{"compound": "GaAlO3", "space_group": "Pna21", "system": "Fe on Ga's site", "method": "ML-DFT-HSE06", "remark": "further charges may be stable", "transition level above valence band (+1/0) [eV]": 0.90}